Estimates for ideal, clean interfaces

[ML-estimated r2SCAN+rVV10] Aem2 Bi2TeO5(100)/Fd-3m Ge(100) junction: ideal work of separation = 0.72 J/m²
[ML-estimated r2SCAN+rVV10] Fm-3m LaSb(100)/Fm-3m TaN(100) junction: ideal work of separation = 1.32 J/m²
[ML-estimated r2SCAN+rVV10] Cmcm InI(111)/Pnnm RuSb2(010) junction: ideal work of separation = 0.66 J/m²
[ML-estimated r2SCAN+rVV10] Fm-3m Rh(110) on C2/m Sc2Si2O7(110) (remark: this method failed a lab check: work of separation): ideal work of separation = 1.29 J/m²
[ML-estimated r2SCAN+rVV10] Fm-3m Rb2S(110) on R-3 BiI3(01-12): ideal work of separation = 0.69 J/m²
[ML-estimated r2SCAN+rVV10] P21/m ZrTe3(001) on Fd-3m ZrW2(100): ideal work of separation = 2.44 J/m²
[ML-estimated r2SCAN+rVV10] Pnnm PtGe2(010)/Pnma NiGe(101) junction: ideal work of separation = 2.1 J/m²
[ML-estimated r2SCAN+rVV10] R-3m RbHoO2(10-14)/P-3m1 SnSe2(0001) junction: ideal work of separation = 0.45 J/m²
[ML-estimated r2SCAN+rVV10] I-4 Ni3P(110) on P4/nmm BiOBr(001) (remark: this method failed a lab check: work of separation): ideal work of separation = 0.51 J/m²
[ML-estimated r2SCAN+rVV10] P63/mmc Ta2AlC(0001)/P42/mnm MnF2(100) junction (remark: this method failed a lab check: work of separation): ideal work of separation = 2.19 J/m²
[ML-estimated r2SCAN+rVV10] I4/mmm In(001) on Pm-3m RbCaF3(100) (remark: this method failed a lab check: work of separation): ideal work of separation = 0.3 J/m²
[ML-estimated r2SCAN+rVV10] interface between Ni(111) and HfSi2(101) (C49 type) (remark: this method has passed no lab check, and failed one on pairs that react): ideal work of separation = 4.06 J/m²
[ML-estimated r2SCAN+rVV10] I4/mcm Nb5Si3(100)/C2/c Ta2O5(111) junction (remark: this method failed a lab check: work of separation): ideal work of separation = 2.22 J/m²
[ML-estimated r2SCAN+rVV10] P63mc GaN(0001)B on P63mc ZnO(0001)A: ideal work of separation = 5.1 J/m²
[ML-estimated r2SCAN+rVV10] P63/mmc Mg(0001) on P3121 GaAsO4(0001) (remark: this method failed a lab check: work of separation): ideal work of separation = 2.88 J/m²
[ML-estimated r2SCAN+rVV10] P42/nmc ZrO2(100)/R-3c GaF3(11-20) junction: ideal work of separation = 0.85 J/m²